Surrogate-model predictions

{"compound": "m-HfO2", "system": "first-neighbour pair formed by Se on the O sublattice and a single H interstitial", "method": "ML-HSE06", "remark": "shallow levels aren't counted", "+3/+1 thermodynamic level (from VBM) [eV]": 1.64}
{"compound": "theta-Al2O3", "space_group": "C2/m", "system": "complex of As replacing an O atom and an extra, interstitial Co atom", "method": "surrogate HSE06", "remark": "shallow levels aren't counted", "0/-1 level, VBM-referenced [eV]": 6}
{"compound": "α-quartz SiO2", "system": "Na_Si-P_Si pair", "method": "ML-HSE06", "remark": "shallow levels aren't counted", "ε(+2/+1) above the valence band maximum [eV]": 0.49}
{"compound": "h-BN", "space_group": "P63/mmc", "system": "Fe on B's site next to S on N's site", "method": "ML-predicted HSE06", "remark": "shallow levels aren't counted", "(+1/0) level measured from the valence band maximum [eV]": 1.77}
{"compound": "diamond cubic Si", "space_group": "Fd-3m", "system": "substitutional zinc on the silicon sublattice paired with a Cl_i interstitial", "method": "ML-HSE06", "remark": "shallow levels aren't counted", "transition level for +1/0 relative to the VBM [eV]": 0.2}
{"compound": "hafnon, HfSiO4", "system": "Fe_Si-Ga_O pair", "method": "ML-estimated HSE06", "remark": "shallow levels aren't counted", "(+5/+4) level measured from the valence band maximum [eV]": 0.26}
{"compound": "cuprite Cu2O", "system": "interstitial F next to interstitial N", "method": "ML-predicted HSE06", "remark": "shallow levels aren't counted", "+1/0 level, VBM-referenced [eV]": 0.57}
{"compound": "wurtzite AlN", "system": "Mn on Al's site next to Zn on Al's site", "method": "estimated HSE06", "remark": "shallow levels aren't counted", "E(-1/-2) − E_VBM [eV]": 3.01}
{"compound": "cubic diamond (C)", "system": "nearest-neighbor pair of an extra, interstitial Be atom and P substituting for C", "method": "ML-predicted HSE06", "remark": "shallow levels aren't counted", "+2/+1 charge-state transition energy above the VBM [eV]": 1.99}
{"compound": "β-Ga2O3", "system": "nearest-neighbor pair of the Ga vacancy and a Li_Ga substitution", "method": "estimated HSE06", "remark": "shallow levels aren't counted", "-4/-5 thermodynamic level (from VBM) [eV]": 3.01}
{"compound": "bixbyite Sc2O3", "system": "single N interstitial adjacent to the Ge_Sc substitutional defect", "method": "ML-estimated HSE06", "remark": "shallow levels aren't counted", "ε(0/-1) − E_V [eV]": 3.88}
{"compound": "4H-SiC", "space_group": "P63mc", "system": "Mg on Si's site next to Na on C's site", "method": "ML-predicted HSE06", "remark": "shallow levels aren't counted", "ε(+2/+1) above the valence band maximum [eV]": 0.69}
{"compound": "alpha-GaN", "system": "nearest-neighbor pair of a N vacancy and a F_N substitution", "method": "surrogate HSE06", "remark": "shallow levels aren't counted", "+3/+1 level, VBM-referenced [eV]": 1.97}
{"compound": "zinc-blende GaAs", "system": "Ba substituting for Ga with a vacancy left by a missing Ga atom as its nearest neighbour", "method": "surrogate HSE06", "remark": "shallow levels aren't counted", "-1/-2 level relative to the VBM [eV]": 0.68}
{"compound": "HfZrO4", "space_group": "Pc", "system": "Sc_Hf-Sc_Zr pair, an ordered alloy", "method": "estimated HSE06", "remark": "shallow levels aren't counted", "0/-2 level, VBM-referenced [eV]": 1.21}
{"compound": "fluorite CaF2", "system": "Be on Ca's site next to Te on F's site", "method": "ML-predicted HSE06", "remark": "shallow levels aren't counted", "location of ε(+3/+1) above the valence band edge [eV]": 2.5}